Estimates for ideal, clean interfaces

Within ML-estimated r2SCAN+rVV10, hexagonal PtSn (10-10) with a cubic HoAs (100) overlayer is found to have a work of separation of 1.25 J/m².

Within ML-estimated r2SCAN+rVV10, P-4m2 InGaAs2(001) [zincblende (100)] on I41/amd ThCl4(001) is found to have a work of separation of 0.32 J/m².

hexagonal CdS (10-10) with a cubic CdTe (100) overlayer was studied in ML-estimated r2SCAN+rVV10, where its work of separation equals 0.46 J/m².

Within ML-estimated r2SCAN+rVV10, rhombohedral PtTe (0001) with an orthorhombic W2C (010) overlayer is found to have a work of separation of 2.19 J/m².

Within ML-estimated r2SCAN+rVV10, tetragonal MgGeAs2 (110) with a hexagonal Be (10-11) overlayer (remark: this method failed a lab check: work of separation) is found to have a work of separation of 1.46 J/m².

Within ML-estimated r2SCAN+rVV10, TiN (001)/MgSiN2 (100) (remark: this method failed its lab check) is found to have a work of separation of 1.47 J/m².

Within ML-estimated r2SCAN+rVV10, cubic Ag2O (110) with a cubic FeCo (110) overlayer (remark: this method failed a lab check: work of separation) is found to have a work of separation of 2.64 J/m².

Pm-3n Nb3Au(111) on Fm-3m Ni(111) was studied in ML-estimated r2SCAN+rVV10, where its work of separation equals 4.08 J/m².

orthorhombic WTe2 (001) with a tetragonal Hf3Si2 (110) overlayer was studied in ML-estimated r2SCAN+rVV10, where its work of separation equals 1.82 J/m².

triclinic HfZrO4 (101) [baddeleyite (-101)] with a tetragonal AuBr (001) overlayer was studied in ML-estimated r2SCAN+rVV10, where its work of separation equals 0.31 J/m².

Within ML-estimated r2SCAN+rVV10, P4/mbm Mo3B2(201) on P-6m2 TaN(10-10) is found to have a work of separation of 2.75 J/m².

Within ML-estimated r2SCAN+rVV10, cubic LaSn3 (110) with a cubic Co2FeSi (111) overlayer is found to have a work of separation of 3.03 J/m².

orthorhombic Si2N2O (100) with a tetragonal MnGa (001) overlayer was studied in ML-estimated r2SCAN+rVV10 (remark: this method failed a lab check: work of separation), where its work of separation equals 2.68 J/m².

Within ML-estimated r2SCAN+rVV10, rhombohedral CrGeTe3 (0001) with a hexagonal Zr3Al3C5 (0001) overlayer (remark: this method failed a lab check: work of separation) is found to have a work of separation of 1.41 J/m².

Within ML-estimated r2SCAN+rVV10, cubic SiC2N4 (111) with a monoclinic SnNb2O6 (001) overlayer is found to have a work of separation of 1.19 J/m².

Within ML-estimated r2SCAN+rVV10, Sb(0001) on Si-ended RuSi(111) (caesium chloride structure) (remark: this method has passed no lab check, and failed one on pairs that react) is found to have a work of separation of 0.83 J/m².